Estimates, from a fitted model

For each compound: ML-estimated lattice constant a [Å]; ML-estimated room-temperature thermal conductivity [W/(m K)]; ML-estimated melting point [kelvins]
TaSe0.6Te1.4 (P-3m1) is 3.630 5.4 1500
dysprosium iron silicide Dy2FeSi3 (Fd-3m) is 9.69 2.5 1800
intermetallic Sm2Pt2Pb (P4_2/mnm) is 7.42 20 1800
Eu3Cr2(SiO4)3 (Ia-3d) is 11.84 4.4 2000
(NH4)2PbBr6 (Fm-3m) is 9.25 0.76 510
SrMg2As2 (P-3m1) is 4.427 5.7 1700
LuCuPO (R-3m) is 3.671 5.9 1800
Ba4Cu3Eu4O15Pt (P6_3mc) is 8.77 2.2 1700